Neural-network predictions for materials that may not exist

Compound	Symmetry	System	Theory	Result
a-Sr–Si–Al–O–N (18.5 at.% Sr, 16.3 at.% Si, 9.2 at.% Al, 38.1 at.% O and 17.9 at.% N)	-	-	an ML model of a learned potential	specific mass 3.6 g/cc
orthorhombic Nd3S2Br5	Pnma, #62	at 300 K	ML-r²SCAN+rVV10	lattice thermal conductivity without isotope scattering 0.7 W/(m K)